Compound & Space group & Theory & Reflectance (450 nm) [%] \\
\hline
Y$_{4}$FeCu$_{2}$Si & R$\bar{3}$m, #166 & ML-r²SCAN & 43.7 \\
Sc$_{6}$Ga$_{2}$O & Fm$\bar{3}$m, #225 & ML-r²SCAN & 45.8 \\